Approximate values from a learned model

ML-DFT-r2SCAN gives intermetallic La4Co3 (I-43d, cubic) a reflectance (dip in reflectance) of 58.5 %.